Estimates for ideal, clean interfaces

When fcc palladium (110) grown on orthorhombic strontium stannate (001) is calculated with estimated r2SCAN+rVV10 (remark: this method failed a lab check: work of separation), the work of interfacial separation is 1.8 J/m^2.

When C40 niobium digermanide (10-11) grown on orthorhombic SrCaGe (001) is calculated with estimated r2SCAN+rVV10 (remark: this method failed a lab check: work of separation), the work of interfacial separation is 1.7 J/m^2.

We ran estimated r2SCAN+rVV10 on monoclinic titanium monoxide (20-1) grown on C49 zirconium disilicide (021) and found that its work of interfacial separation is 2.08 J/m^2.

We ran estimated r2SCAN+rVV10 on bcc vanadium (111) grown on hexagonal zirconium (0001) and found that its work of interfacial separation is 3.98 J/m^2.

When tetragonal niobium phosphide (103) grown on tetragonal VNi3 (112) is calculated with estimated r2SCAN+rVV10, the work of interfacial separation is 3.94 J/m^2.

We ran estimated r2SCAN+rVV10 on tetragonal niobium phosphide (001) grown on zircon-type hafnium silicate (101) (remark: this method failed a lab check: work of separation) and found that its work of interfacial separation is 2.03 J/m^2.

We ran estimated r2SCAN+rVV10 on cubic YZn (110) grown on CsCl-type NdZn (111) and found that its work of interfacial separation is 2.21 J/m^2.

When B2 VTc (100) grown on orthorhombic titanium digermanide (111) is calculated with estimated r2SCAN+rVV10, the work of interfacial separation is 4.39 J/m^2.